Machine-learning estimates for possibly hypothetical materials (not calculations):

ML-r2SCAN meta-GGA gives C$_{12}$H$_{22}$N$_{4}$O$_{2}$ (Fdd2, no. 43) a r²SCAN bandgap excluding SOC of 2.85 eV.